ML estimates for possibly hypothetical materials (not simulated directly).

junction between KTaO3 and NaTa0.5Sb0.5O3 (substrate: Ba0.5Pb0.5Zr0.5Ti0.5O3(001)); an ML model of a dielectric-dependent hybrid + spin-orbit coupling (remark: this method failed a lab check); conduction band offset (NaTa0.5Sb0.5O3 relative to KTaO3) 0.52 eV
junction between PbTiO3 and PbHfO3 (substrate: Sr0.5Pb0.5Zr0.25Sn0.75O3(001)); an ML model of a dielectric-dependent hybrid + spin-orbit coupling (remark: this method failed a lab check); conduction band offset (PbHfO3 relative to PbTiO3) 0.94 eV
junction between BiAl0.75Lu0.25O3 and YInO3 (substrate: LaAlO3(001)); an ML model of a dielectric-dependent hybrid + spin-orbit coupling (remark: this method failed a lab check); conduction band offset (YInO3 relative to BiAl0.75Lu0.25O3) 1.15 eV
junction between Y0.5Bi0.5LuO3 and NaTaO3 (substrate: SrTiO3(001)); an ML model of a dielectric-dependent hybrid + spin-orbit coupling (remark: this method failed a lab check); conduction band offset (NaTaO3 relative to Y0.5Bi0.5LuO3) -1.13 eV